Values estimated by a neural network for known or invented materials (not first-principles results).

When Hf2Mn2O5 (space group P4/mmm) is calculated with ML-r2SCAN, the square root of the mean-square Fermi velocity is 4.45 ×10⁵ m/s. When Zr4HS5 (space group R3m) is calculated with ML-r2SCAN, the square root of the mean-square Fermi velocity is 3.69 ×10⁵ m/s. When Ir4PtRh4 (space group I4/mmm) is calculated with ML-r2SCAN, the square root of the mean-square Fermi velocity is 5.15 ×10⁵ m/s. When GaRu2Y2 (space group Cmce) is calculated with ML-r2SCAN, the square root of the mean-square Fermi velocity is 3.54 ×10⁵ m/s. When BIn5Pt6 (space group Immm) is calculated with ML-r2SCAN, the square root of the mean-square Fermi velocity is 8.3 ×10⁵ m/s. We ran ML-r2SCAN on Pd12Sn3V (space group P4/mmm) and found that its square root of the mean-square Fermi velocity is 3.50 ×10⁵ m/s. When La4PdZn (space group P4/mcc) is calculated with ML-r2SCAN, the square root of the mean-square Fermi velocity is 2.77 ×10⁵ m/s. When Cu5InTe4 (space group P3m1) is calculated with ML-r²SCAN+rVV10, the square root of the mean-square Fermi velocity is 4.23 ×10⁵ m/s. When Ga8Fe15Ni5Ir12 (space group C2221) is calculated with ML-r2SCAN, the square root of the mean-square Fermi velocity is 3.57 ×10⁵ m/s. When Ga2Mg8Ni (space group C2/m) is calculated with ML-r2SCAN, the square root of the mean-square Fermi velocity is 7.52 ×10⁵ m/s. When GaMg3Na2Sn3 (space group P-62m) is calculated with ML-r2SCAN, the square root of the mean-square Fermi velocity is 6.87 ×10⁵ m/s. When Pu7Sb (space group Fm-3m) is calculated with ML-r2SCAN, the square root of the mean-square Fermi velocity is 1.46 ×10⁵ m/s. We ran ML-r2SCAN on Ba2Pd4Sn3Sr (space group P-4m2) and found that its square root of the mean-square Fermi velocity is 4.28 ×10⁵ m/s. When Ge2Y (space group Imma) is calculated with ML-r2SCAN, the square root of the mean-square Fermi velocity is 6.64 ×10⁵ m/s. We ran ML-r²SCAN+rVV10 on La5P2S2 (space group Cmce) and found that its square root of the mean-square Fermi velocity is 2.71 ×10⁵ m/s. We ran ML-r2SCAN on Y8Sn3B2Mo6C3 (space group R3) and found that its square root of the mean-square Fermi velocity is 2.24 ×10⁵ m/s.